# Approximate values from a learned model (not calculations)

InLa<sub>5</sub>Ge<sub>2</sub> in #140 by ML-r2SCAN -> crystallographic density D<sub>x</sub> 6.34 g cm⁻³
Sn<sub>3</sub>Ga<sub>2</sub>In<sub>2</sub>Mg<sub>6</sub>Sr<sub>2</sub> in #156 by ML-r2SCAN -> crystallographic density D<sub>x</sub> 4.41 g cm⁻³
Ru<sub>2</sub>InZnLa<sub>4</sub>Ba<sub>4</sub> in #25 by ML-r2SCAN -> crystallographic density D<sub>x</sub> 5.53 g cm⁻³
Pd<sub>4</sub>Ni<sub>3</sub>Ta<sub>2</sub> in #12 by ML-r2SCAN -> crystallographic density D<sub>x</sub> 13.0 g cm⁻³
Gd<sub>3</sub>PtPb<sub>4</sub>O<sub>14</sub> in #166 by ML-PBEsol -> crystallographic density D<sub>x</sub> 9.7 g cm⁻³
CrNb2Sn in R-3m by ML-r2SCAN -> crystallographic density D<sub>x</sub> 8.38 g cm⁻³
WHf<sub>3</sub>N<sub>6</sub> in #54 by ML-r2SCAN -> crystallographic density D<sub>x</sub> 11.1 g cm⁻³
Rb12Sr2Pr6PdBr26 in Pa-3 by ML-r2SCAN+rVV10 -> crystallographic density D<sub>x</sub> 3.80 g cm⁻³
SnTe<sub>3</sub> in #11 by ML-vdW-DF-cx -> crystallographic density D<sub>x</sub> 6.62 g cm⁻³
CAsNF<sub>7</sub> in #2 by ML-rev-vdW-DF2 -> crystallographic density D<sub>x</sub> 2.83 g cm⁻³
La<sub>8</sub>Si<sub>5</sub>Sb in #82 by ML-r2SCAN -> crystallographic density D<sub>x</sub> 5.54 g cm⁻³
Ni<sub>8</sub>La<sub>3</sub>Ca<sub>5</sub>O<sub>16</sub> in #123 by ML-r2SCAN -> crystallographic density D<sub>x</sub> 5.73 g cm⁻³